A fitted model's guesses for materials that may not exist (not simulated directly):

With ML-r2SCAN+rVV10, we obtain for the (1 0 0) Ba3Sr5Bi2Pt5 surface in Amm2 a surface energy of 0.61 J/m^2.

With ML-r2SCAN, we obtain for the (100) surface of Sc2ZrN3 in C2/m a surface energy of 1.47 J/m^2.

With ML-r2SCAN, we obtain for the (10-13) Nb2W3Ta surface in P-3m1 a surface energy of 3.22 J/m^2.

Calculations on the (0001) ordered PdTe0.25Se0.75 surface in R3m with ML-r2SCAN yield a surface energy of 0.29 J/m^2.

Calculations on the (2 1 0) AuBi surface in Fm-3m with ML-r2SCAN yield a surface energy of 0.51 J/m^2.

Calculations on the (2 0 1) Sc4RbTa3 surface in Cmmm with ML-r2SCAN yield a surface energy of 0.69 J/m^2.

Calculations on the (1 0 3) BaPd5In2 surface in Immm with ML-r2SCAN yield a surface energy of 0.95 J/m^2.

Calculations on the (1 1 0) CuPd2Al surface in P4/mmm with ML-r2SCAN yield a surface energy of 1.76 J/m^2.